Machine-learning estimates, not calculations

rock-salt MgO, nearest-neighbour pair of Mn occupying one Mg site and the C_i defect by ML-predicted HSE06 -> binding energy (attraction positive) for Mn_Mg(0) + C_i(-1) → Mn_Mg–C_i(-1) 1.31 eV
bulk 2H-WSe2, Mn on the W site paired with a vacant Se site by ML-HSE06 -> pair binding energy for a Fermi level at mid-gap 0.41 eV
wurtzite GaN [P63mc], nearest-neighbour configuration of Si at a site normally held by Ga and Y substituting for Ga by ML-HSE06 -> binding energy for Si_Ga(+1) + Y_Ga(0) → Si_Ga–Y_Ga(+1) 0.14 eV
bixbyite In2O3, P on In's site next to interstitial H by ML-estimated HSE06 -> binding energy at E_F = the host's own trapped hole's level 0.14 eV
4H-SiC, B_Si-N_Si complex by ML-estimated HSE06 -> binding energy for E_F pinned at the conduction band's bottom -0.19 eV
monoclinic HfO2, Al on Hf's site next to Be on Hf's site by surrogate HSE06 -> binding energy associated with Al_Hf(0) + Be_Hf(0) → Al_Hf–Be_Hf(0) 1.5 eV
wurtzite AlN [P63mc], nearest-neighbor pair of an extra, interstitial potassium atom and phosphorus replacing a nitrogen atom by estimated HSE06 -> binding energy of the neutral pair 0.17 eV
monoclinic ZrO2 [P21/c], Al on Zr's site next to interstitial Mn by surrogate HSE06 -> binding energy (positive if they attract) (Al_Zr(-1) + Mn_i(+1) → Al_Zr–Mn_i(0)) 1.14 eV